Estimated by a model fitted to DFT

compound & method & remark & result \\
\hline
fluorite-type NiSi$_2$(111)/orthorhombic ScGe(010) interface & ML-r2SCAN+rVV10 & - & work per unit area to separate the interface into two free surfaces 1.97 J m⁻² \\
CsCl-type SmRh(110)/tetragonal AgInSe$_2$(110) interface & ML-r2SCAN+rVV10 & this method failed a lab check: work of separation & work per unit area to separate the interface into two free surfaces 1.68 J m⁻² \\
cubic ScPdSb(110)/cubic Si(110) interface & ML-r2SCAN+rVV10 & - & work per unit area to separate the interface into two free surfaces 2.14 J m⁻² \\
Ni(001) on Ru-ended RuSi(111) (caesium chloride structure) & ML-r2SCAN+rVV10 & this method has passed no lab check, and failed one on pairs that react & reversible work per unit area to separate the interface into two free surfaces 3.92 J m⁻² \\
cubic ZrMo$_2$(110)/tetragonal FePt(100) interface & ML-r2SCAN+rVV10 & - & work per unit area to separate the interface into two free surfaces 5.39 J m⁻² \\
orthorhombic SrZnO$_2$(001)/tetragonal La$_2$Pd$_2$O$_5$(100) interface & ML-r2SCAN+rVV10 & - & work per unit area to separate the interface into two free surfaces 1.67 J m⁻² \\
I4/mmm Sr4As2O(001) on Fm-3m Na2Se(110) & ML-r2SCAN+rVV10 & - & work per unit area to separate the interface into two free surfaces 0.59 J m⁻² \\
I4/mmm TaNi2(001) on C2/m Sc2Si2O7(010) & ML-r2SCAN+rVV10 & this method failed a lab check: work of separation & work per unit area to separate the interface into two free surfaces 1.62 J m⁻² \\
trigonal Sc$_2$C(10$\bar{1}$0)/tetragonal SrGa$_4$(103) interface & ML-r2SCAN+rVV10 & - & work per unit area to separate the interface into two free surfaces 1.96 J m⁻² \\
tetragonal PdHg(101)/TaN(10$\bar{1}$0) (P$\bar{6}$2m) interface & ML-r2SCAN+rVV10 & - & work per unit area to separate the interface into two free surfaces 2.92 J m⁻² \\
cubic Mg$_2$Ge(111)/orthorhombic KCuO$_2$(010) interface & ML-r2SCAN+rVV10 & - & work per unit area to separate the interface into two free surfaces 0.83 J m⁻² \\
tetragonal TiAlN$_2$(001) [rock salt (100)]/β-Mn-type Mo$_3$Al$_2$C(100) interface & ML-r2SCAN+rVV10 & - & work per unit area to separate the interface into two free surfaces 3.64 J m⁻² \\
fcc Pt(100)/tetragonal NbP(101) interface & ML-r2SCAN+rVV10 & - & work per unit area to separate the interface into two free surfaces 4.74 J m⁻² \\
R-3m Y2C(0001) on P-3m1 PtTe2(0001) & ML-r2SCAN+rVV10 & - & work per unit area to separate the interface into two free surfaces 1.98 J m⁻² \\
Pd(001) on BaSO$_4$(100) & ML-r2SCAN+rVV10 & this method failed a lab check: a work of adhesion's change between two substrates & reversible work per unit area to separate the interface into two free surfaces 0.63 J m⁻² \\
Ce(111) on TiO2-terminated SrTiO$_3$(001) & ML-r2SCAN+rVV10 & this method failed a lab check: a work of adhesion's change between two substrates & reversible work per unit area to separate the interface into two free surfaces 2.39 J m⁻² \\
tetragonal Ti$_5$Se$_4$(110)/cubic RbAu(110) interface & ML-r2SCAN+rVV10 & this method failed a lab check: work of separation & work per unit area to separate the interface into two free surfaces 0.86 J m⁻² \\
fcc Cu(110)/cubic HfB$_{12}$(100) interface & ML-r2SCAN+rVV10 & - & work per unit area to separate the interface into two free surfaces 3.34 J m⁻² \\
Pmmn CuTe(001) on Cmcm Nb2B3(010) & ML-r2SCAN+rVV10 & - & work per unit area to separate the interface into two free surfaces 2.04 J m⁻² \\
Pb(111) on BaWO$_4$(101) & ML-r2SCAN+rVV10 & this method failed a lab check: a work of adhesion's change between two substrates & reversible work per unit area to separate the interface into two free surfaces 0.38 J m⁻² \\
cubic LaRu$_2$(100)/bcc Nb(100) interface & ML-r2SCAN+rVV10 & - & work per unit area to separate the interface into two free surfaces 4.51 J m⁻² \\
Pnma Co2Si(100) on P-62m Pd2Ge(10-10) & ML-r2SCAN+rVV10 & - & work per unit area to separate the interface into two free surfaces 4.53 J m⁻² \\
hexagonal Ru(10$\bar{1}$1)/hexagonal CuAlO$_2$(11$\bar{2}$0) interface & ML-r2SCAN+rVV10 & this method failed a lab check: work of separation & work per unit area to separate the interface into two free surfaces 1.91 J m⁻² \\
hexagonal Zr(10$\bar{1}$0)/β-PbF$_2$(111) interface & ML-r2SCAN+rVV10 & this method failed a lab check: work of separation & work per unit area to separate the interface into two free surfaces 2.46 J m⁻² \\
tetragonal MoO$_2$(001)/hexagonal Be(10$\bar{1}$0) interface & ML-r2SCAN+rVV10 & - & work per unit area to separate the interface into two free surfaces 2.25 J m⁻² \\
hexagonal NbN(10$\bar{1}$0)/trigonal Ag$_2$F(10$\bar{1}$0) interface & ML-r2SCAN+rVV10 & - & work per unit area to separate the interface into two free surfaces 1.55 J m⁻² \\
Sr(111) on Ti-ended Ti3SiC2(0001) (312 MAX structure) & ML-r2SCAN+rVV10 & this method has passed no lab check, and failed one on pairs that react & reversible work per unit area to separate the interface into two free surfaces 1.79 J m⁻² \\
hexagonal Pt$_2$Ge(10$\bar{1}$0)/cubic CsPbF$_3$(100) interface & ML-r2SCAN+rVV10 & this method failed a lab check: work of separation & work per unit area to separate the interface into two free surfaces 0.69 J m⁻² \\
bcc Cs(110)/Mn5Si3-type Y$_5$Si$_3$(10$\bar{1}$0) interface & ML-r2SCAN+rVV10 & - & work per unit area to separate the interface into two free surfaces 0.69 J m⁻² \\
tetragonal CoGa$_3$(100)/cubic NaCl(100) interface & ML-r2SCAN+rVV10 & this method failed a lab check: work of separation & work per unit area to separate the interface into two free surfaces 0.38 J m⁻² \\
P21/m NbSe3(001) on Fm-3m RbCl(100) & ML-r2SCAN+rVV10 & this method failed a lab check: work of separation & work per unit area to separate the interface into two free surfaces 0.23 J m⁻² \\
RuAl(110) on La-terminated La$_2$SiO$_5$(010) & ML-r2SCAN+rVV10 & this method failed a lab check: a work of adhesion's change between two substrates & reversible work per unit area to separate the interface into two free surfaces 1.19 J m⁻² \\